compound; symmetry; case; method; remark; result
Ni3IrPt2; C2/m; -; ML-r2SCAN; -; bulk modulus 246 GPa
ruthenium(0001)/strontium stannate (001) (orthorhombic perovskite type) interface; -; -; ML-r2SCAN+rVV10; this method failed a lab check; W_sep 2.24 J m-2
MgBeSiGeAs4; Pnma; V_Mg defect; ML-HSE06; further charges may be stable; (0/+1) CTL above the VBM 0.19 eV
Tl2TeSeI2O14; P-1; -; ML-r2SCAN+rVV10; without LO-TO splitting; top zone-centre optical mode 901 cm⁻¹